Estimated by a model fitted to DFT

| Formula | Space group | Case | Functional | Migration barrier [eV] |
|---|---|---|---|---|
| silicon carbide | P63mc | indium diffusing interstitially, 4H, net charge 0 | ML-predicted HSE06 | 1.45 |
| titanium dioxide | I41/amd | tantalum diffusing interstitially, anatase, net charge +5 | ML-predicted HSE06 | 2.41 |
| molybdenum disulfide | P63/mmc | nickel diffusing interstitially, bulk 2H, doubly positive | surrogate HSE06 | 1.06 |
| disilicon dinitride oxide | Cmc21 | zirconium diffusing interstitially, orthorhombic, net charge 0 | ML-predicted r²SCAN | 0.89 |